Machine-learning estimates, not calculations

Within estimated HSE06, C on O's site next to Fe on Ga's site in beta-Ga2O3 (C2/m) is found to have an association energy (Fermi level at the conduction band minimum, positive means attraction) of -0.47 eV. Within estimated HSE06, a lithium interstitial defect next to barium on the titanium site (Li_{i}–Ba_{Ti}) in rutile titanium(IV) oxide is found to have an association energy ((Ba_{Ti}-Li_{i})′ from Ba_{Ti}′′ + Li_{i}^{•}, positive means attraction) of 0.14 eV.